Approximate values from a learned model for known or invented materials (not calculations):

We ran ML-r2SCAN+rVV10 on orthorhombic RuSBr2 (Immm) and found that its hole mass is 0.88 m0.

We ran ML-r2SCAN+rVV10 on AgSiIO6 (P312) and found that its shear elastic modulus is 36.0 GPa.

When a vanadium atom occupying a zirconium lattice site in orthorhombic CaZr2TeO8 (Cmmm) is calculated with ML-r2SCAN with HSE06 band edges (remark: further charges may be stable), the donor level (+/0) above E_v is 1.83 eV.

When orthorhombic ordered Na0.5Li1.5LaCo (Cmcm) is calculated with ML-HSE06 with spin-orbit coupling, the predicted energy band gap is 0.00 eV.

We ran ML-r2SCAN+rVV10 on trigonal W6Se17 (P-3m1) and found that its enthalpy of formation is -0.43 eV/atom.

When a-Te-Si (12 at.% Si, balance Te) is calculated with an ML model of a learned potential, the volumetric mass density is 5.29 g/cm^3.

When Ca2Zn4Ga3Ir6 (P-4m2) is calculated with ML-DFT (r2SCAN), the predicted energy band gap is 0.00 eV.

When a-Te-As-Si (44 at.% As and 5 at.% Si, balance Te) is calculated with ML-r2SCAN+D3 (remark: a learned potential made the glass), the E_form is 0.10 eV/atom.

When the tetragonal Pb3YTe4 (310) surface (P4/mmm) is calculated with ML-r2SCAN+rVV10, the surface energy σ is 0.39 J/m².

When Ca3Nb3Al4Ga8S3 (R-3m) is calculated with ML-DFT (r2SCAN) (remark: without LO-TO splitting), the highest phonon wavenumber at q = 0 (without LO–TO splitting) is 394 cm^-1.

We ran ML-DFT (r2SCAN) on orthorhombic Al5GaTe3As6 (Pnma) and found that its predicted energy band gap is 1.31 eV.

When a dilute Bi solute in Zn (Fm-3m) is calculated with ML-DFT (r2SCAN), the enthalpy of solution from the pure element is 1.47 eV.

When amorphous yttrium aluminum silicon niobium oxide (Y0.55Al0.23Si0.17Nb0.05O1.635) is calculated with ML-r2SCAN+rVV10 (remark: a learned potential made the glass), the E_form is -3.54 eV/atom.

We ran ML-DFT (r2SCAN) on tetragonal ordered Ge0.4Si0.6Se (P-4m2) and found that its predicted energy band gap is 0.00 eV.

We ran ML-r2SCAN+rVV10 on Li2La28Mg7ZnAs28S9 (P-4) and found that its directionally averaged lattice thermal conductivity κ_l at room temperature for a monoisotopic composition (Peierls–Boltzmann equation, r2SCAN) is 2.88 W/m-K.

We ran ML-DFT (r2SCAN) on monoclinic La3Pd8Ga3 (C2/m) and found that its shear elastic modulus is 29.2 GPa.

When the tetragonal LaMgTiGe2 (001) surface (I-4m2) is calculated with ML-DFT (r2SCAN), the work function Φ is 2.55 eV.

We ran ML-DFT (r2SCAN) on orthorhombic Zr3C (Immm) and found that its unscreened plasma frequency is 3.61 eV.

We ran ML-r2SCAN+rVV10 on trigonal HgGa2S2 (P3m1) and found that its conduction-band effective mass is 0.266 m0.

When monoclinic Co2AlRh3S8 (P2_1/c) is calculated with ML-r2SCAN+rVV10, the enthalpy of formation is -0.69 eV/atom.

When orthorhombic Th2ZrNbLa2 (Cmcm) is calculated with ML-DFT (PBEsol), the shear elastic modulus is 25.0 GPa.

When LaPb3 on an InAlAs2(001) substrate is calculated with ML-r2SCAN with HSE06 band edges (remark: this method failed a lab check), the φ_Bn is 0.26 eV.

We ran ML-r2SCAN+rVV10 on a-Te-Bi-Se (44 at.% Bi and 6 at.% Se, balance Te) (remark: a learned potential made the glass) and found that its E_form is -0.12 eV/atom.

We ran ML-r2SCAN+rVV10 with HSE06 band edges on the hexagonal Ti2AlN(0001)/rhombohedral RbLaS2(0001) interface (remark: this method failed a lab check) and found that its φ_Bn is 3.13 eV.

When Nb on Hf's site in KHfS2F (P21/m) is calculated with ML-hybrid DFT (HSE06) (remark: further charges may be stable), the donor level (+/0) above E_v is 1.58 eV.

We ran ML-DFT (r2SCAN) on the tetragonal ordered Li2Mg0.875Hg0.125GeO4 (112) surface (I-4) and found that its surface energy σ is 1.19 J/m².

We ran ML-r2SCAN+U on the orthorhombic KNaTiF6 (100) surface (Pna2_1) and found that its ionization energy is 8.70 eV.

When orthorhombic Li8TiS6 (Pna2_1) is calculated with ML-DFT (r2SCAN), the conduction-band effective mass is 6.2 m0.

When the monoclinic AgCoF5 (20-1) surface (C2/c) (from the bulk band edges) is calculated with ML-hybrid DFT (HSE06), the ionization energy is 9.89 eV.

When P vacancy in MgHgGe2P4 (I-4) is calculated with ML-hybrid DFT (HSE06) (remark: further charges may be stable), the donor level (+/0) above E_v is 0.56 eV.

When a nitrogen atom occupying an oxygen lattice site (N_O) in minrecordite (CaZn(CO3)2) (in the growth environment that most promotes this defect) is calculated with ML-r2SCAN with HSE06 band edges (remark: further charges may be stable), the ΔH_f (E_F = E_VBM + E_g/2) is 2.65 eV.

We ran ML-DFT (r2SCAN) on the monoclinic K4Te3O9 (11-2) surface (C2) and found that its surface energy σ is 0.32 J/m².